Neural-network predictions for known or invented materials.

crystal; space group; method; absorption cross section per unit volume of a small sphere in water from 700 to 1350 nm [μm²/μm³]
Ti6Cl2C; Fm-3m; ML-r²SCAN; 4.60
Yb2InGa; R-3m, no. 166; ML-r²SCAN; 5.61